README: all listed values are machine-learned estimates of what the stated method would give and should not be cited as calculations or measurements. Some random noise has been added.

The table lists the estimated r²SCAN+rVV10 work of separation (relaxed separated slabs minus the joined interface, per unit area, with the impurity on its preferred side) for Os(0001) in contact with PdCoO$_2$(01-12) across an interface containing nitrogen at 0.75 monolayer coverage (remark: this method has passed no lab check, and failed one on pairs that react) as 0.3 J m-2.
Density functional theory with estimated HSE puts the binding energy (energy cost of separating the pair) for neutral defects for the (Coᵢ–S(O)) defect complex in rock-salt MgO at 1.1 eV.
The estimated HSE value of the Eb (neutral defects, energy released on pairing) for Mo on Ga's site next to interstitial Na in CuAu-I ordered InGaAs2 (P-4m2, an ordered alloy) is 0.1 eV.
According to estimated r²SCAN, the solute segregation energy (energy with the dopant at its preferred interface site less that with it in the semiconductor) for Pt$_2$Ge on Ge(100) with an interstitial chlorine atom at the interface (remark: an idealized interface) equals -1.2 eV.
For a system consisting of Pd(111) in contact with ZnO(11-20) across an interface containing a sheet density of 1.0e15 chlorine atoms per cm² (remark: not checked against measurements), the estimated r²SCAN relaxed adhesion energy (work per area to split the interface, minimized over which surface keeps the impurity) is 0.27 J m-2.
In this work, the dopant segregation energy (positive if the dopant prefers the semiconductor interior to every interface site) for an extra manganese atom between lattice sites at the junction of RhGa and Si(100) (remark: an idealized interface) at the estimated r²SCAN level is about -2.0 eV.
The entry for the Zr$_2$Si/SiGe(110) interface with zinc substituting for Si (remark: an idealized interface) records the estimated r²SCAN best-site segregation energy as -1.34 eV.
Checked the estimated r²SCAN segregation energy per dopant atom for tungsten at an interstitial site at the interface between Sc (hcp) and Ge(111) (remark: an idealized interface) and got -3.1 eV.
